According to ML-r²SCAN+rVV10, BiLa4PSe2 in P2/m, #10 has a modulus of rigidity of 38.5 GPa. At the ML-DFT-r2SCAN level, (Dy,Tb)O_x-inserted amorphous SiO2/HfO2 (inserted cations: 50% Dy, 50% Tb) (remark: a learned potential made the glass; this method failed a lab check; the HfO2 is largely crystalline) shows a Vth change of -0.401 V.